Neural-network predictions (not calculations).

crystal & symmetry & theory & E(lowest non-FM order) − E(FM) [meV per magnetic atom] \\
\hline
MgMoF6 & P-31c & ML-r2SCAN+U & 0 \\